Surrogate-model predictions

ML-predicted HSE06 gives zinc on the molybdenum site next to an extra, interstitial carbon atom in bulk 2H-MoS2 (remark: shallow levels aren't counted) a E(+1/0) − E_VBM of 0.14 eV.
ML-estimated HSE06 gives the first-neighbour pair formed by Si occupying one Zr site and As at a site normally held by O in Hf0.5Zr0.5O2 in hafnia's polar orthorhombic form, with Hf and Zr in alternate (001) planes an energy released by the reaction As_O(+7) + Si_Zr(0) → As_O–Si_Zr(+7) of 2.81 eV.
ML-predicted HSE06 predicts that Nb at a site normally held by Ga directly beside Sc at a site normally held by Ga in wurtzite GaN (remark: shallow levels aren't counted) has an energy of the +2/+1 transition below the conduction band bottom of 1.13 eV.
ML-estimated HSE06 predicts that one Li atom in an interstitial position adjacent to one Pd atom in place of a host Si atom in diamond cubic Si has a binding energy of the complex formed via Pd_Si(0) + Li_i(+1) → Pd_Si–Li_i(+1) of 0.32 eV.
ML-HSE06 predicts that the Mo-on-Zn substitution and the Sr-on-Zn substitution on neighbouring sites in wurtzite ZnO (remark: shallow levels aren't counted) has a +2/+1 thermodynamic level (from VBM) of 1.87 eV.
surrogate HSE06 predicts that La substituting for Si paired with substitutional S on the O sublattice in HfSiO4 (I41/amd) has a binding energy of the neutral pair of 1.63 eV.
surrogate HSE06 predicts that a complex of Lu at a B site and S replacing an As atom in zinc-blende BAs has a binding energy (positive if they attract) (between neutral defects) of 0.83 eV.
ML-estimated HSE06 predicts that a Sb_Si substitution beside a F_O substitution in α-quartz SiO2 (remark: shallow levels aren't counted) has a transition level below conduction band (0/-2) of 1.14 eV.
estimated HSE06 hybrid DFT predicts that a nitrogen vacancy next to interstitial vanadium in aluminium nitride has a complex binding energy for V_N^{+1} + vanadium_i^{+1} → (V_N-vanadium_i)^{+2} (positive means attraction) of 0.92 eV.
ML-estimated HSE06 predicts that a zinc atom occupying a cerium site paired with an extra, interstitial copper atom in fluorite CeO2 has a binding energy of the pair in charge state +1 of 1.71 eV.
estimated HSE06 predicts that a K_Cu substitution beside Al on the Cu site in Cu2O (Pn-3m) has a complex binding energy for total charge +1 of 0.16 eV.
ML-HSE06 gives a C atom occupying a N site paired with Te replacing a N atom in β-Si3N4 a binding energy with pair and constituents neutral of 3.72 eV.
ML-HSE06 gives the P_O-Fe_i pair in monoclinic ZrO2 (remark: shallow levels aren't counted) a depth of the +2/+1 level below the CBM of 2.93 eV.
ML-HSE06 predicts that the Hf interstitial and Si at a site normally held by Hf on neighbouring sites in monoclinic HfO2 (P21/c) has a complex binding energy for total charge -2 of 2.46 eV.
ML-predicted r2SCAN gives B interstitial, q = -1 in garnet Y3Al5O12 a migration barrier of 1.35 eV.
ML-r2SCAN gives Ta-site B with an adjacent Ta vacancy in bcc Ta a hopping barrier for long-range diffusion of 1.18 eV.
ML-estimated HSE06 predicts that carbon on the phosphorus site neighboring the vanadium interstitial in zinc-blende InP (F-43m) has a binding energy (positive if they attract) (C_P(-1) + vanadium_i(+1) → C_P–vanadium_i(0)) of 0.77 eV.
ML-predicted HSE06 gives the 1NN complex of the N_O substitutional defect with Ta at a site normally held by La in rhombohedral LaAlO3 (remark: shallow levels aren't counted) a transition level above valence band (+1/0) of 4.2 eV.
surrogate HSE06 predicts that the I_O-Li_i complex in Si2N2O (Cmc21) (remark: shallow levels aren't counted) has a +2/0 charge-state transition energy above the VBM of 3.65 eV.
surrogate HSE06 predicts that the Si_In-Na_i complex in bixbyite In2O3 (Ia-3) has a pair binding energy at total charge +2 of 0.08 eV.
ML-estimated HSE06 predicts that diffusing Ge interstitials [+1] in BN (P63/mmc) (hexagonal) has a migration barrier of 0.27 eV.
ML-r2SCAN predicts that migration of interstitial Zr in SiC (P63mc) (4H, charge +1) has a rate-limiting migration barrier of 2.47 eV.
surrogate HSE06 gives As on Al's site next to Zr on Al's site in cubic AlAs (remark: shallow levels aren't counted) a location of ε(0/-1) above the valence band edge of 1.98 eV.
estimated HSE06 gives the nearest-neighbour pair of the Cr interstitial and the V_Ga defect in beta-Ga2O3 (C2/m) a binding energy for v_Ga(-2) + Cr_i(+2) → v_Ga–Cr_i(0) of 4.4 eV.